Estimates for ideal, clean interfaces

According to surrogate r2SCAN+rVV10, trigonal Ta2C(0001) on top of cubic ZrRu(111) has a work of separation of 4.86 J/m². According to surrogate r2SCAN+rVV10, cubic RuAl(100) on top of cubic Ag2O(100) (remark: this method failed a lab check: work of separation) has a work of separation of 3.97 J/m². According to surrogate r2SCAN+rVV10, AlB2-type YSi2(10-10) on top of rhombohedral Ti5Al2C3(0001) has a work of separation of 3.57 J/m². At the surrogate r2SCAN+rVV10 level, tetragonal CuAl2(211) on top of trigonal TiTe2(0001) shows a work of separation of 0.81 J/m². At the surrogate r2SCAN+rVV10 level, the interface between RuAl(110) and WO2(111) (tugarinovite structure) (remark: this method has passed no lab check, and failed one on pairs that react) shows a work of separation of 2.29 J/m². According to surrogate r2SCAN+rVV10, the interface between CuPd(110) and Ti-terminated CaTiO3(010) (orthorhombic perovskite structure) (remark: this method failed a lab check: a work of adhesion's change between two substrates) has a work of separation of 1.27 J/m². According to surrogate r2SCAN+rVV10, bcc V(100) on top of rhombohedral KLuS2(10-14) (remark: this method failed a lab check: work of separation) has a work of separation of 1.05 J/m². According to surrogate r2SCAN+rVV10, F-43m HoNiSb(110) on Pnma GdGaO3(001) has a work of separation of 1.6 J/m².